Rough figures, taken from calculations and perturbed at random.

For the E_bind (> 0 is attractive) for B_C′ + O_C′ -> (B_C-O_C)′′ for the B_C–O_C pair in diamond (C), the approximate DFT-r2SCAN value is 0.2 eV.
The predicted E_bind (> 0 is attractive) for Ba_Hf′′ + Ba_Hf^× -> (Ba_Hf-Ba_Hf)′′ for Ba on Hf's site next to Ba on Hf's site in monoclinic HfO2 (P21/c) (remark: Ba_Hf–Ba_Hf(-2) has rearranged away from the named sites; the host may rearrange around Ba_Hf(0)), using approximate PBE0, is about 1.5 eV.
Density functional theory with approximate DFT-HSE06 puts the E_bind (> 0 is attractive) for N_O′ + V_O^× -> (N_O-V_O)′ for N on O's site next to a vacancy of O in rutile GeO2 (P42/mnm) at about 0.18 eV.
In the approximate DFT-r2SCAN description of the H_i–H_i pair in baddeleyite-type HfO2, the E_bind (> 0 is attractive) for H_i^• + H_i^• -> (H_i-H_i)^•• is 0.08 eV.
Estimated E_bind (> 0 is attractive) for V_Zr′ + H_i^• -> (V_Zr-H_i)^× for the V_Zr–H_i pair in HfO4Zr (Pc, ordered alloy phase) (remark: the host may rearrange around v_Zr–H_i(0); the host may rearrange around v_Zr(-1); v_Zr can rearrange into a lower defect) (approximate PBE0): about 1.67 eV.
The predicted E_bind (> 0 is attractive) for C_Al′′ + V_O^× -> (C_Al-V_O)′′ for C on Al's site next to a vacancy of O in α-Al2O3 (R-3c) (remark: C_Al–v_O(-2) can rearrange into a lower defect; C_Al–v_O can rearrange into a lower defect; the host may rearrange around C_Al(-2)), using approximate PBE0, is about 2.19 eV.
The approximate PBE0 number for the E_bind (> 0 is attractive) for Sc_Hf^× + Sc_Hf^• -> (Sc_Hf-Sc_Hf)^• of the Sc_Hf–Sc_Hf pair in HfO4Zr (Pc, ordered alloy phase) (remark: the host may rearrange around Sc_Hf–Sc_Hf(+1); the host may rearrange around Sc_Hf(+1)) is about 1.3 eV.
At the approximate DFT-HSE06 level, the E_bind (> 0 is attractive) for F_i^× + F_i^• -> (F_i-F_i)^• for the F_i–F_i pair in wurtzite GaN (remark: the host may rearrange around F_i–F_i(+1); F_i can rearrange into a lower defect) is 3.49 eV.
If approximate DFT-HSE06 is used for the Si_Sc–V_O pair in bixbyite O3Sc2, the resulting E_bind (> 0 is attractive) for Si_Sc^• + V_O^•• -> (Si_Sc-V_O)^••• is about 0.49 eV.
The E_bind (> 0 is attractive) for n-type limit, EF = Ec that approximate DFT-HSE06 assigns to the S_As–H_i pair in cubic AsGa is 0.6 eV.
Note that the approximate DFT-HSE06 E_bind (> 0 is attractive) for Ga_As′ + Mg_Ga′ -> (Ga_As-Mg_Ga)′′ for Ga on As's site next to Mg on Ga's site in zinc-blende GaAs (F-43m) is 0.0 eV.
For the E_bind (> 0 is attractive) for Hf_Y^• + H_i^• -> (Hf_Y-H_i)^•• of the Hf_Y–H_i pair in cubic O3Y2 (Ia-3), approximate PBE0 yields about -0.27 eV.
With the approximate DFT-HSE06 functional, the E_bind (> 0 is attractive) for Ga_Si′ + Cu_i^• -> (Ga_Si-Cu_i)^× for the Ga_Si–Cu_i pair in quartz (O2Si) (P3221) works out to about 1.46 eV.
The E_bind (> 0 is attractive) for n-type limit, EF = Ec for the N_O–Y_Ti pair in anatase O2Ti (I41/amd), according to approximate DFT-HSE06, is about -0.2 eV.
Next is the Ca_Hf–La_Hf pair in monoclinic HfO2 (P21/c), where approximate DFT-HSE06 puts the E_bind (> 0 is attractive) for n-type limit, EF = Ec at about -0.36 eV.
In approximate PBE0, the E_bind (> 0 is attractive) for N_O^× + N_O^× -> (N_O-N_O)^× associated with the N_O–N_O pair in sapphire (Al2O3) is about 0.96 eV.
Here the E_bind (> 0 is attractive) for N_O^• + Sr_Hf′′ -> (N_O-Sr_Hf)′ for the N_O–Sr_Hf pair in HfO4Zr (Pc, ordered alloy phase) is given by approximate PBE0 as 1.05 eV.
